Estimates, from a fitted model

# ML-estimated shear modulus [gigapascals]
Nd<sub>2</sub>Fe<sub>14.92</sub>Cr<sub>2.08</sub>: 54
CrNa<sub>3</sub>C<sub>6</sub>P<sub>6</sub>: 10
HfO<sub>0.95</sub>As<sub>0.05</sub>: 110
Ca<sub>2.99</sub>Mg<sub>0.01</sub>In<sub>1.97</sub>Al<sub>0.03</sub>Ge<sub>3</sub>O<sub>12</sub> (Ia-3d): 67
SrAgAsS3: 19
ClF: 4.9
Rh<sub>2</sub>BiFe (I4/mmm): 49
HoHgCu2: 30
SrH<sub>2</sub>O<sub>2</sub>: 20
Fe<sub>2</sub>SrGd<sub>2</sub>O<sub>7</sub>: 73
YNi0.55B0.45Pt3: 73
Ti3RhLu: 34
Cu<sub>2</sub>GeAg<sub>2</sub>O<sub>5</sub>: 23
SrCo<sub>0.16</sub>Ni<sub>1.84</sub>As<sub>2</sub>: 31
Ca<sub>0.9988</sub>Yb<sub>0.0012</sub>CO<sub>3</sub>: 35
Ti<sub>2</sub>Al: 59
EuZn2 (P63/mmc): 21
Sr<sub>3</sub>Sb<sub>4</sub>: 21
CaTiO<sub>2.4</sub>S<sub>0.6</sub>: 64
PtRu<sub>3</sub> (Pnma): 160
P<sub>2</sub>SC: 10
Cr<sub>6</sub>V<sub>3</sub>BeTa<sub>3</sub>S<sub>25</sub>: 30
Mg<sub>3</sub>Fe<sub>0.398</sub>Bi<sub>0.995</sub>Sb<sub>0.597</sub>Te<sub>0.01</sub>: 26
RhSF: 36
Al<sub>0.8</sub>Co<sub>6.32</sub>W<sub>0.704</sub>Mo<sub>0.176</sub> (Pm-3m): 100
Ge2Pd5: 44
Ge3Ta5: 100
LiHfO<sub>4</sub>·3H<sub>2</sub>O: 24
Sc<sub>0.9</sub>Ga<sub>0.1</sub>: 35
Mg2FeF6: 48
Zr<sub>0.9</sub>Sc<sub>0.1</sub>Si<sub>2</sub>: 100
SrMg<sub>1.65</sub>Zn<sub>0.35</sub>N<sub>2</sub>: 63